Estimates, from a fitted model

In what follows, the ML-estimated formation enthalpy of Zn3TiO2(AsO4)2 is taken as -1.9 eV/atom.
At room temperature the ML-estimated heat of formation of NbAl1.54Cu0.46 is approximately -0.31 eV/atom.
CsDyBr4; ML-estimated formation enthalpy; -2.17 eV/atom
In the case of Ge2IBr6, the room-temperature ML-estimated formation enthalpy is -0.63 eV atom⁻¹.
Hi all, just a reminder that the ML-estimated enthalpy of formation of Pr4Bi3 is -0.92 eV per atom.
In PB2, ML-estimated ΔH_f is -0.29 eV atom⁻¹.
For K9Na2Cr2As3S13, the room-temperature ML-estimated formation enthalpy is -1.2 eV per atom.